Q: What does ML-r²SCAN+rVV10 give for Ta(110) in contact with VC(110) (remark: this method failed a lab check)?
A: The W_sep is 5.7 J/m^2.